Surrogate-model predictions

ML-estimated HSE06 predicts that a silver–scandium defect pair (AgZr–ScZr) in m-zirconium dioxide has a complex binding energy for Ag(Zr)′′′ + Sc(Zr)′ ⇌ (Ag(Zr)-Sc(Zr))′′′′ (positive if bound) of -0.41 eV.